| crystal | theory | remark | result |
|---|---|---|---|
| AlₓGa₁₋ₓSb (x = 0.6875)/InₓAl₁₋ₓAs (x = 0.1875) on GaAs(001) | ML-HSE06 with spin–orbit coupling | this method failed a lab check | electron barrier from Al₀.₆₈₇₅Ga₀.₃₁₂₅Sb into In₀.₁₈₇₅Al₀.₈₁₂₅As 0.1 eV |
| GaAs₁₋ₓSbₓ (x = 0.3125)/InₓAl₁₋ₓAs (x = 0.125) on InP(001) | ML-HSE06 with spin–orbit coupling | this method failed a lab check | electron barrier from GaAs₀.₆₈₇₅Sb₀.₃₁₂₅ into In₀.₁₂₅Al₀.₈₇₅As 0.4 eV |
| Si0.4375Ge0.5625/Si0.125Ge0.84375Sn0.03125 on Si(001) | ML-HSE06 with spin–orbit coupling | this method failed a lab check | electron barrier from Si₀.₄₃₇₅Ge₀.₅₆₂₅ into Si₀.₁₂₅Ge₀.₈₄₃₇₅Sn₀.₀₃₁₂₅ 0.1 eV |
| Al₀.₀₆₂₅Ga₀.₉₃₇₅As₀.₅₆₂₅Sb₀.₄₃₇₅/AlAs₁₋ₓSbₓ (x = 0.5625) on In₀.₃₇₅Al₀.₆₂₅As(001) | ML-HSE06 with spin–orbit coupling | this method failed a lab check | electron barrier from Al₀.₀₆₂₅Ga₀.₉₃₇₅As₀.₅₆₂₅Sb₀.₄₃₇₅ into AlAs₀.₄₃₇₅Sb₀.₅₆₂₅ 0.3 eV |
| In0.1875Ga0.8125Sb/In0.125Al0.875Sb on In0.125Al0.875Sb(001) | ML-HSE06 with spin–orbit coupling | this method failed a lab check | electron barrier from In₀.₁₈₇₅Ga₀.₈₁₂₅Sb into In₀.₁₂₅Al₀.₈₇₅Sb 0.7 eV |
| gallium phosphide/AlAs₁₋ₓSbₓ (x = 0.5) on GaSb(001) | ML-HSE06 with spin–orbit coupling | this method failed a lab check | electron barrier from GaP into AlAs₀.₅Sb₀.₅ 0.7 eV |
| gallium arsenide/Si₁₋ₓGeₓ (x = 0.875) on Al₀.₉₃₇₅Ga₀.₀₆₂₅P(110) | ML-HSE06 with spin–orbit coupling | this method failed a lab check | electron barrier from GaAs into Si₀.₁₂₅Ge₀.₈₇₅ -0.3 eV |
| Si0.4375Ge0.5625/Al0.75Ga0.25As on Si0.875Ge0.125(001) | ML-HSE06 with spin–orbit coupling | this method failed a lab check | electron barrier from Si₀.₄₃₇₅Ge₀.₅₆₂₅ into Al₀.₇₅Ga₀.₂₅As 0.1 eV |
| In₀.₀₆₂₅Al₀.₅Ga₀.₄₃₇₅As/In₀.₁₂₅Al₀.₅₆₂₅Ga₀.₃₁₂₅As₀.₃₇₅Sb₀.₆₂₅ on Hg₀.₃₁₂₅Cd₀.₆₈₇₅S(001) | ML-HSE06 with spin–orbit coupling | this method failed a lab check | electron barrier from In₀.₀₆₂₅Al₀.₅Ga₀.₄₃₇₅As into In₀.₁₂₅Al₀.₅₆₂₅Ga₀.₃₁₂₅As₀.₃₇₅Sb₀.₆₂₅ 0.3 eV |
| AlₓGa₁₋ₓAs (x = 0.3125)/In₀.₄₃₇₅Al₀.₅Ga₀.₀₆₂₅As on GaAs(110) | ML-HSE06 with spin–orbit coupling | this method failed a lab check | electron barrier from Al₀.₃₁₂₅Ga₀.₆₈₇₅As into In₀.₄₃₇₅Al₀.₅Ga₀.₀₆₂₅As -0.2 eV |
| GaAs0.4375P0.5625/In0.25Ga0.75As on InP(001) | ML-HSE06 with spin–orbit coupling | this method failed a lab check | electron barrier from GaAs₀.₄₃₇₅P₀.₅₆₂₅ into In₀.₂₅Ga₀.₇₅As -0.4 eV |
| InₓGa₁₋ₓAs (x = 0.25)/GaAs₁₋ₓSbₓ (x = 0.0625) on GaAs(110) | ML-HSE06 with spin–orbit coupling | this method failed a lab check | electron barrier from In₀.₂₅Ga₀.₇₅As into GaAs₀.₉₃₇₅Sb₀.₀₆₂₅ 0.2 eV |